Learned estimates of DFT results for materials that may not exist (not calculations):

ML-r²SCAN+rVV10 predicts that LiKHPO3 (C2) has a shear modulus of 19.3 GPa.

ML-r²SCAN gives amorphous silicon aluminum oxynitride (Al/(Si+Al) = 0.47, N/(N+O) = 0.26) (remark: a learned potential made the glass) a predicted gap with tail states of 3.63 eV.

ML-r²SCAN+rVV10 with HSE06 band edges gives orthorhombic Sc2S3 (001) deposited on tetragonal PbClF (001) a valence offset (film less substrate) of 2.11 eV.

ML-r²SCAN+rVV10 with HSE06 band edges predicts that Fm-3m Co2MnSi(111) on Fm-3m MnS(100) (remark: this method failed a lab check) has an electron barrier of 1.36 eV.

ML-HSE06+D3 gives a neutral S vacancy in AgGePS (Pca21) (S-rich) a defect formation energy of 1.78 eV.

ML-r²SCAN+rVV10 predicts that UCaBa2O6 (P21) has a bulk modulus of 102 GPa.

ML-r²SCAN predicts that the (121) surface of Ba4Bi4As (I-4) has a surface energy of 0.38 J/m².

ML-r²SCAN+rVV10 predicts that BiCaNaBr6 (P21/c) has a bulk modulus of 18.3 GPa.

ML-HSE06 predicts that the (0001) surface of Gd4Y2Te3O15 (P31m) (from the bulk band edges) has an ionization potential of 5.60 eV.

ML-r²SCAN gives LaN2 (Cmc21) a mean linear thermal expansion at 300 K of 11.1 ppm/K.

ML-r²SCAN with HSE06 band edges gives the InGaP2 (001)/ScAu interface (remark: this method failed a lab check) an electron barrier of 0.57 eV.

ML-r²SCAN predicts that dilute-limit Mo incorporation in bcc tantalum has a heat of solution from its element of -0.34 eV.